Learned estimates of DFT results (not first-principles results).

Calculations on Cd3 Mg1 Te4 (P-43m) with ML-r2SCAN+rVV10 yield a mean lattice thermal conductivity with one isotope of each element at 300 K by the Boltzmann equation in r2SCAN of 4.2 W/(m K).
With ML-DFT-r2SCAN, we obtain for Ag5 Ca2 Zn4 (Fmmm) an energy of formation of -0.18 eV per atom.
Calculations on Nb3 Se6 V1 (P6322) with ML-DFT-r2SCAN yield a plasma frequency of 0.64 eV.
With ML-r2SCAN+rVV10, we obtain for the VN(100)/monolayer α-In2Se3 (tetrahedral In down) junction a unrelaxed work of separation of 0.42 J/m².
Calculations on Ba2 O7 P2 (Pmn21) with ML-DFT-HSE06 yield an estimated band gap of 6.93 eV.
Calculations on Sc3Cu2 (I4/mmm) with ML-DFT-r2SCAN yield a plasma energy in r2SCAN of 3.54 eV.
With ML-r2SCAN, from the Fermi surface, we obtain for Ru3Co12Zn (P4/mmm) a mean plasma frequency of 4.15 eV.
With ML-r2SCAN+rVV10 with HSE06 band edges, we obtain for an orthorhombic Si2N2O(100)/orthorhombic AlTaO4(010) junction, coincidence cell 4 a valence offset (film less substrate) of 0.64 eV.
Calculations on the AgNbO3/PbTiO3 interface (substrate: SrTiO3(001)) with an ML model of a dielectric-dependent hybrid+SOC (remark: this method failed a lab check) yield a hole barrier from the first layer into the second of -0.23 eV.
With ML-PBEsol+U, we obtain for Cu1 F2 Mn2 S1 Se1 (P2/c) (remark: without LO-TO splitting) a top optical phonon of 354 cm⁻¹.
Calculations on Mn2 O6 Ta1 Te1 (P21/c) with ML-r2SCAN+U yield a hole mass of 4.2 m_e.
With ML-r2SCAN with HSE06 band edges, we obtain for Si vacancy in SiO2 (P42/mnm) (in the growth that favours it most) (remark: further charges may be stable) a formation energy with Fermi level in mid gap of 3.07 eV.
With ML-DFT-r2SCAN, we obtain for a Ba1 Hf1 O8 V2(0001) slab (P-3m1) (from the bulk band edges) an ionization potential of 5.83 eV.
Calculations on tetragonal TiSb2(110) on an orthorhombic PdF4(110) substrate with ML-r2SCAN+rVV10 with HSE06 band edges (remark: this method failed a lab check) yield an electron barrier of 0.80 eV.
With ML-DFT-HSE06, we obtain for a Cs2 Nb1 O12 Ta1 W2(001) slab (P4122) (from the bulk band edges) an ionization potential of 6.73 eV.
Calculations on non-crystalline 61.2SiO2·25Ta2O5·13.7GeO2 with ML-r2SCAN with HSE06's shift (remark: a learned potential made the glass; this method failed a lab check) yield an estimated Tauc gap of 5.19 eV.
With ML-r2SCAN+rVV10, we obtain for hexagonal WN(10-10) deposited on tetragonal Nb4N5(001) (remark: this method failed a lab check) a work of separation of 2.48 J/m².
With ML-DFT-r2SCAN, we obtain for Au1 Bi3 C5 Nb1 V6 (P1) a shear modulus of 40.5 GPa.
With ML-r2SCAN+rVV10, we obtain for In6 La7 Mn3 Se15 Te4 (R-3m) an estimated band gap of 0.75 eV.
With ML-r2SCAN with HSE06's shift, we obtain for amorphous Ge33S17Te50 (remark: a learned potential made the glass; this method failed a lab check) an estimated Tauc gap of 0.65 eV.
With ML-DFT-HSE06, we obtain for O6 Sr2 Ta1 Y1 (I4/m) an estimated band gap of 5.44 eV.
With ML-DFT-r2SCAN, we obtain for Ba1 La2 Mg1 O5 (Immm) (remark: without LO-TO splitting) a top optical phonon of 682 cm⁻¹.
With ML-HSE06+SOC, we obtain for the GaSb0.9375As0.0625/GaSb0.625As0.375 interface (substrate: GaAs(001)) (remark: this method failed a lab check) an electron barrier from the first layer into the second of 0.02 eV.
Calculations on an Al2 Mg1 Pt2 Sr1(0001) slab (P-3m1) with ML-DFT-r2SCAN yield a work function of 2.15 eV.